Machine-learning estimates, not calculations

CrB-type TaB(010) grown on tetragonal Ca4As2O(001) by ML-r2SCAN+rVV10 (remark: this method failed a lab check: work of separation) -> ideal work of separation (W_sep) 1.8 J/m²
cubic Cs2SnCl6(100) grown on tetragonal Ba2OTe(001) by ML-r2SCAN+rVV10 -> ideal work of separation (W_sep) 0.2 J/m²
Cu3Au-type NbIr3(110) grown on orthorhombic FeSe2(101) by ML-r2SCAN+rVV10 (remark: this method failed a lab check: work of separation) -> ideal work of separation (W_sep) 2.6 J/m²
AlN(11−20) with a CuAu(101) overlayer by ML-r2SCAN+rVV10 (remark: this method failed its lab check) -> separation work 1.8 J/m²
hexagonal PdTe(10-11) grown on face-centered cubic Pd(110) by ML-r2SCAN+rVV10 -> ideal work of separation (W_sep) 2.8 J/m²
TaSi2(0001) with a Li(110) overlayer by ML-r2SCAN+rVV10 (remark: this method has passed no lab check, and failed one on pairs that react) -> separation work 2.1 J/m²
cubic KCl(100) grown on cubic InAs(100) by ML-r2SCAN+rVV10 -> ideal work of separation (W_sep) 0.4 J/m²
CsCl-type YAg(100) grown on orthorhombic Si2CN4(100) by ML-r2SCAN+rVV10 (remark: this method failed a lab check: work of separation) -> ideal work of separation (W_sep) 2.3 J/m²
rhombohedral La2GeI2(0001) grown on tetragonal PtS(110) by ML-r2SCAN+rVV10 -> ideal work of separation (W_sep) 0.3 J/m²
Al3Sc(111) on Ti-ended Ti3AlC2(0001) (312 MAX structure) by ML-r2SCAN+rVV10 (remark: this method has passed no lab check, and failed one on pairs that react) -> separation work 3.6 J/m²
Li(110) on Sr-ended SrHfO3(010) (orthorhombic perovskite structure) by ML-r2SCAN+rVV10 (remark: this method failed a lab check: a work of adhesion's change between two substrates) -> separation work 1 J/m²
body-centered cubic Ta(100) grown on normal spinel MgIn2S4(100) by ML-r2SCAN+rVV10 (remark: this method failed a lab check: work of separation) -> ideal work of separation (W_sep) 2.9 J/m²
P4/mmm Sr2Nb5O9(001) on P4/nmm AcOBr(001) by ML-r2SCAN+rVV10 (remark: this method failed a lab check: work of separation) -> ideal work of separation (W_sep) 0.6 J/m²
hexagonal V2AlC(0001) grown on hexagonal Ti(10-11) by ML-r2SCAN+rVV10 -> ideal work of separation (W_sep) 4.9 J/m²
cubic Cu3NbSe4(110) grown on zircon-type HfSiO4(101) by ML-r2SCAN+rVV10 -> ideal work of separation (W_sep) 0.7 J/m²
Fm-3m Pt(100) on Pnma Ni2Ge(101) by ML-r2SCAN+rVV10 -> ideal work of separation (W_sep) 4 J/m²